Estimated by a model fitted to DFT

c-BN(100)/rhombohedral GeTe(11-20) | surrogate r²SCAN+rVV10 | work of separation: 0.98 J/m²
HoTe(100)/Ni₃Si(100) | surrogate r²SCAN+rVV10 | work of separation: 2.59 J/m²
CoSi(111)/RbHgF₃(100) | surrogate r²SCAN+rVV10 (remark: this method failed a lab check: work of separation) | work of separation: 2.58 J/m²
Cr(100)/tetragonal MoO₂(100) | surrogate r²SCAN+rVV10 | work of separation: 2.41 J/m²
ZrSi₂(010)/Ir(111) | surrogate r²SCAN+rVV10 | work of separation: 5.21 J/m²
Ti₈C₅(01-12)/NdCd(100) | surrogate r²SCAN+rVV10 | work of separation: 2.19 J/m²
P-6m2 ZrTe(10-10) on P-3m1 Ag2BaS2(0001) | surrogate r²SCAN+rVV10 (remark: this method failed a lab check: work of separation) | work of separation: 0.59 J/m²
YB₂(10-11)/HoTl(100) | surrogate r²SCAN+rVV10 | work of separation: 2.59 J/m²